These calculated values have been blurred a little, so none is exact.

Estimated n-type barrier height for RuAl(110) on Sr-ended SrHfO3(101) (orthorhombic perovskite structure) (approximate r2SCAN+rVV10 with HSE06 band edges): 2.3 eV.
Here the n-type barrier height for P63/mcm Zr5Ge3(0001) on C2/m As2Te3(001) (remark: this method failed a lab check: a barrier's change between two metals on one substrate) is given by approximate r2SCAN+rVV10 with HSE06 band edges as 0.1 eV.
Turning to WB on AlGaSb2(001) (remark: this method failed its lab check), the approximate r2SCAN with HSE06 band edges n-type barrier height amounts to about 0.05 eV.
The value we adopt for the approximate r2SCAN+rVV10 with HSE06 band edges n-type barrier height of a LuMg(111)/ZnV2O6(10-1) stack (remark: this method failed a lab check: a barrier's change between two metals on one substrate) is 0.52 eV.
If approximate r2SCAN with hybrid band edges is used for a-Si0.7Ga0.3O1.85 on SiGe (remark: a learned potential made the glass; this method failed its lab check), the resulting ΔEc (barrier for electrons) is 2.6 eV.
In this work, the n-type barrier height for a Mg(0001) contact to 1L PbI2 (remark: this method failed a lab check: a barrier's change between two contacts, against spectra) at the approximate r2SCAN+rVV10 with HSE06 band edges level is about -0.34 eV.
For the n-type barrier height of Im-3m W(100) on Fm-3m TbN(100) (remark: this method failed a lab check: a barrier's change between two metals on one substrate; 4f levels left out), approximate r2SCAN+rVV10 with HSE06 band edges yields about -0.1 eV.
Modelling PtSi on InP(110) (remark: this method failed a lab check: a barrier's change between two contacts on one III–V crystal; this method failed a lab check: a barrier's change between two nitrides or other such compounds on Si or Ge) with approximate r2SCAN with HSE06 band edges, one finds that the n-type barrier height is about 0.47 eV.
In the case of NbIr3 on SiGe(100) (remark: this method failed its lab check), the n-type barrier height from approximate r2SCAN with HSE06 band edges is 0.72 eV.
For Nb6C5 on 4H-SiC(0001) (remark: this method failed its lab check), approximate r2SCAN with HSE06 band edges gives the n-type barrier height as about 0.15 eV.
The table lists the approximate r2SCAN with HSE06 band edges n-type barrier height for V2AlC on 4H-SiC(000-1) (remark: this method failed its lab check) as about 0.76 eV.
For ScPd2Ga on N-terminated diamond(111) (remark: this method failed its lab check), approximate r2SCAN with HSE06 band edges gives the n-type barrier height as about 1.18 eV.
In the approximate r2SCAN+rVV10 with HSE06 band edges description of a TaNi3(100)/AlAs(110) stack (remark: this method failed a lab check: a barrier's change between two metals on one substrate), the n-type barrier height is about 0.5 eV.
Method: approximate r2SCAN+rVV10 with HSE06 band edges; property: n-type barrier height; structure: Y(0001)/rhombohedral oxyfluoride-type YOF(0001); value: about 1.34 eV.
